Surrogate-model predictions

{"compound": "monoclinic HfO2", "system": "nearest-neighbour pair of interstitial Cu and the Se_O substitutional defect", "method": "ML-predicted HSE06", "binding energy associated with Se_O(+4) + Cu_i(+2) → Se_O–Cu_i(+6) [eV]": -1.38}
{"compound": "wurtzite ZnO", "space_group": "P63mc, No. 186", "system": "C dopant on a Zn site complexed with vanadium in an interstitial position", "method": "surrogate HSE", "pair binding energy (C_Zn^+ + vanadium_i^+ → (C_Zn-vanadium_i)^2+, positive means attraction) [eV]": 1.53}
{"compound": "wurtzite GaN", "system": "Mn interstitial next to a single Li interstitial", "method": "ML-HSE06", "binding energy with the Fermi level at mid-gap [eV]": -0.19}
{"compound": "cubic In2O3", "system": "substitutional Fe on the In site adjacent to Y on the In sublattice", "method": "ML-HSE06", "charge-conserving binding energy for Fe_In(0) + Y_In(0) → Fe_In–Y_In(0) [eV]": 0.07}